compound	symmetry	functional	cohesive energy with SOC [eV/atom]
PdSI2	P-1	ML-r2SCAN+rVV10	2.65
Cu1 V2 Zn1	Amm2	ML-DFT-r2SCAN	3.68
In1 Ir3 Sc2	R-3m	ML-DFT-r2SCAN	5.63
Cs1 F8 La1 Pb2	I-4m2	ML-DFT-r2SCAN	4.45
Al8 Ba3 Ti4 Zn9	P4/mmm	ML-DFT-r2SCAN	3.04
Mg8 Pd2 Ru2 Y1	C2/m	ML-DFT-r2SCAN	3.23
Sc3AsO2	Fddd	ML-r2SCAN+rVV10	6.17
HfLa2Pd8	C2/m	ML-DFT-r2SCAN	5.04
Sr2NiIn	P4/mmm	ML-DFT-r2SCAN	2.79
Tb4Re3Ge4Ru	I4/mmm	ML-DFT-r2SCAN	5.62
Hf2 La5 Pd1 Zn4 Zr1	P2/m	ML-DFT-r2SCAN	3.88
Al1 Ni5 Rh6	C2/m	ML-DFT-r2SCAN	4.97